AgCu4Li in P6/mmm
functional: ML-r²SCAN
ω_p,min: 6.9 eV

ZnCa3Ti3Sb2 in P-62m
functional: ML-r²SCAN
ω_p,min: 0.6 eV

Co5Sb6Cr in Cmmm
functional: ML-r²SCAN
ω_p,min: 2.3 eV

Ru2Ca2B2C in C2/m
functional: ML-r²SCAN
ω_p,min: 1.9 eV

SnMg2ZnBa in Imm2
functional: ML-r²SCAN
ω_p,min: 3.3 eV

Ag8Co6Zn2Y7 in R3
functional: ML-r²SCAN
ω_p,min: 2.0 eV

Ag5Pd6Hf in Cmmm
functional: ML-r²SCAN
ω_p,min: 4.3 eV

Co6Te2Al in Fmmm
functional: ML-r²SCAN
ω_p,min: 2.3 eV

Sn8Ag4Ga3Zn9Ti4Ba2 in I-4m2
functional: ML-r²SCAN
ω_p,min: 1.1 eV

PuPd2Ag in P4/mmm
functional: ML-r²SCAN
ω_p,min: 2.4 eV

Co4Ga3Ge3 in P3m1
functional: ML-r²SCAN
ω_p,min: 2.4 eV

SmYAs2 in P4/nmm
functional: ML-r²SCAN
ω_p,min: 1.5 eV

PtCa6P in C2/m
functional: ML-r2SCAN+rVV10
ω_p,min: 2.0 eV

VTaEuS6 in P4/mmm
functional: ML-r²SCAN
ω_p,min: 0.5 eV

Fe14Zn2Y4Si21Ge in I-42m
functional: ML-r²SCAN
ω_p,min: 0.7 eV

Re4BaSi4 in I4/m
functional: ML-r²SCAN
ω_p,min: 2.0 eV